Machine-learning estimates, not calculations

the Ni(111)/MgAl2O4(001) interface was studied in ML-r2SCAN+rVV10 (remark: this method failed a lab check: a work of adhesion's change between two substrates), where its ideal work of separation equals 1.12 J/m^2.
tetragonal InGaSb2(001) [zincblende (100)] covered by matlockite-type NdOCl(001) was studied in ML-r2SCAN+rVV10, where its ideal work of separation equals 0.22 J/m^2.
Within ML-r2SCAN+rVV10, tetragonal ScPO4(110) covered by orthorhombic V3B4(001) (remark: this method failed a lab check: work of separation) is found to have an ideal work of separation of 1.48 J/m^2.
Within ML-r2SCAN+rVV10, monoclinic Nb2Se(100) covered by face-centered cubic Pt(100) is found to have an ideal work of separation of 3.63 J/m^2.
tetragonal Sr4P2O(001) covered by orthorhombic Ba2ZnAs2(010) was studied in ML-r2SCAN+rVV10, where its ideal work of separation equals 1.11 J/m^2.
orthorhombic Ag2SO4(001) covered by CsCl-type YAg(111) was studied in ML-r2SCAN+rVV10 (remark: this method failed a lab check: work of separation), where its ideal work of separation equals 2.58 J/m^2.
tetragonal GeO2(100) covered by trigonal Ag2F(10-10) was studied in ML-r2SCAN+rVV10 (remark: this method failed a lab check: work of separation), where its ideal work of separation equals 0.69 J/m^2.
Within ML-r2SCAN+rVV10, orthorhombic Pd3Te2(010) covered by tetragonal Ir3Si(101) is found to have an ideal work of separation of 2.61 J/m^2.